- Zr3TaPd4 in R-3m, rhombohedral: ML-r2SCAN meta-GGA AU 1.73
- BaPSbO6 in P-31c, trigonal: ML-r2SCAN meta-GGA AU 1.66
- NiMn2F6 in P42/mnm: ML-r2SCAN+U AU 2.9
- TaPt6Mo5 in P2/c, monoclinic: ML-r2SCAN meta-GGA AU 0.38
- C6H8Cl2N2O2Zn in Pc: ML-r2SCAN+rVV10 AU 1.90
- Cs2KOsO6 in Fmm2: ML-r2SCAN+U AU 0.59
- PrCuGa in P-62m, hexagonal: ML-r2SCAN meta-GGA AU 0.91
- V2Se3O11 in P21/c, monoclinic: ML-r2SCAN meta-GGA AU 1.79
- Lu6Zr21C26 in I4mm, tetragonal: ML-r2SCAN meta-GGA AU 0.0250
- Ba3Sc2Ta2B20 in P1: ML-r2SCAN meta-GGA AU 0.90
- CsCr(NH3)6(BrO4)2Br2 in R-3, rhombohedral: ML-r2SCAN+U+rVV10 AU 0.84
- Hf2NiSi3 in Fmmm, orthorhombic: ML-r2SCAN meta-GGA AU 0.243